| Crystal | Symmetry | Theory | Remark | Highest zone-center phonon frequency [cm⁻¹] |
|---|---|---|---|---|
| K5PaSe5 | C2/m | ML-r2SCAN+rVV10 | without LO-TO splitting | 203 |
| cesium tetrafluoroborate | P42/nmc, tetragonal | ML-r²SCAN | without LO-TO splitting | 1111 |
| palladium rhodium selenide Pd2RhSe4 | R-3m, rhombohedral | ML-r²SCAN | without LO-TO splitting | 239 |
| potassium copper aluminum phosphide K2CuAlP2 | P-4m2, tetragonal | ML-r²SCAN | without LO-TO splitting | 387 |
| TaCr2SbO11 | I4/m | ML-r2SCAN+U | without LO-TO splitting | 1035 |
| K6Th2Se3Cl26 | I-4m2, tetragonal | ML-r2SCAN+rVV10 | without LO-TO splitting | 346 |
| barium radium chromium oxide BaRa2CrO6 | C2, monoclinic | ML-r²SCAN | without LO-TO splitting | 806 |
| indium gallium aluminum oxide InGa2AlO6 | R3, rhombohedral | ML-r²SCAN | without LO-TO splitting | 700 |
| Ti5RuSb3 | R-3m | ML-r²SCAN | without LO-TO splitting | 291 |
| lithium bismuth manganese oxide Li3BiMnO6 | C2/c, monoclinic | ML-r2SCAN+U | without LO-TO splitting | 661 |
| barium neptunium oxide Ba2NpO5 | C2/c, monoclinic | ML-r2SCAN+rVV10 | without LO-TO splitting | 712 |
| CdTeF6 | R-3, rhombohedral | ML-r²SCAN | without LO-TO splitting | 534 |